At the ML-r2SCAN+SOC level, SrAuO2 (space group P-421m, tetragonal) shows a valence spin splitting of 9.41 meV.
At the ML-DFT-r2SCAN level, La2VRh3As4 (space group P-4m2, tetragonal) shows an elastic constant (C66) of 49.6 GPa.
According to ML-r2SCAN+rVV10, a zircon-type TaBO4(100)/rhombohedral RbLuO2(0001) junction has an interface dipole of 2.64 eV.
At the ML-r2SCAN+U level, SnMn2Ti2O7 (space group Pmm2, orthorhombic) shows an estimated least direct gap slope with log volume of 2.90 eV.